Machine-learning estimates, not calculations

* tetragonal YSi2(001)/Zn2SnO4(001) [spinel (100)] stack: ML-predicted r2SCAN+rVV10 (remark: this method failed a lab check: work of separation) work of separation 1.84 J/m²
* BaMoO3(100)/Ti2AlN(0001) stack: ML-predicted r2SCAN+rVV10 work of separation 3.91 J/m²